Estimates, from a fitted model

Columns: ML-estimated work function [eV]; ML-estimated volume per atom [Å³]
AgB$_2$S$_6$Sb | 5.18 20.3
niobium boride NbB$_6$ | 5.15 8.52
RbAs$_2$Ru$_2$ | 1.54 22.3
Ag3BiS3 | 5.08 22.1
barium strontium titanium oxide Ba$_{0.36}$Sr$_{0.64}$TiO$_3$ | 4.30 12.25
cerium strontium boride Ce$_{0.07}$Sr$_{0.93}$B$_6$ | 2.94 10.61
lanthanum calcium nitride La$_{0.48}$Ca$_{0.52}$N$_6$ | 4.61 14.49
HO$_3$ | 5.90 10.99
PrSi3Pt2 | 4.18 17.37
scandium germanide Sc$_5$Ge$_4$ | 3.85 19.59
barium rhenium antimonide BaReSb$_2$ (I4/mmm, No. 139) | 3.02 28.6
Lu-Re compound LuRe$_2$ | 3.37 18.05
niobium copper oxide Nb$_4$Cu$_2$O$_{11}$ | 5.36 11.86
iron titanium telluride Fe$_{0.321}$Ti$_{0.749}$Te | 4.37 22.2
C$_{0.8}$As$_{0.2}$ | 4.79 12.14
Mo-Ru compound Mo$_3$Ru | 4.59 15.17